Surrogate-model predictions

ML-estimated HSE06 gives diffusion of Si-site Hf via Si vacancies in 3C-silicon carbide (#216) (1+ charge state) a migration barrier of 6.27 eV.
surrogate HSE06 predicts that diffusion of Cd-site C via Cd vacancies in zincblende cadmium telluride (#216) (neutral charge state) has a migration barrier of 2.59 eV.
estimated r2SCAN gives diffusion of O-site Cl via O vacancies in tetragonal zirconium dioxide (#137) (3+ charge state) a migration barrier of 2.02 eV.